# Predictions of a model fitted to DFT for known or invented materials

When Hf₂BiP(11-20) [R3m, rhombohedral] is calculated with ML-r2SCAN, the surface energy γ is 1.34 J/m2.